These calculated values have been blurred a little, so none is exact

Formula & Space group & Case & Theory & Remark & Result \\
\hline
quartz (SiO2) & P3221 & nearest-neighbour configuration of Cu at an interstitial site and substitutional N on the O site & approximate HSE06 & the host may rearrange around N_O–Cu_i(-2) & 0/-2 thermodynamic level below the CBM 1.11 eV \\
baddeleyite-type HfO2 & - & C on the O site & approximate HSE06 & - & transition level below conduction band (+1/-2) 3.32 eV \\
crystalline InGaZnO4, with Ga and Zn ordered in rows & - & interstitial O and a single Al atom replacing Ga on neighbouring sites & approximate HSE06 & - & transition level below conduction band (+2/+1) 3 eV \\
HfZrO4 & Pc & complex of Al substituting for Hf and Mg at a Hf site, an ordered alloy & approximate HSE06 & the host may rearrange around Al_Hf–Mg_Hf(-1) & distance of the -1/-3 level below the conduction band 3.72 eV \\